# Estimates from a network trained on simulations for materials that may not exist

ML-r2SCAN+rVV10 gives ReC4H6S4 (space group C2/m) a hole effective mass of 5.9 m_e.
ML-r2SCAN+rVV10, without spin-orbit coupling, averaged at 300 K, over all directions predicts that Ba7V2FeAg28Se25 (space group P-1) has an avg. m_h* of 2.28 m_e.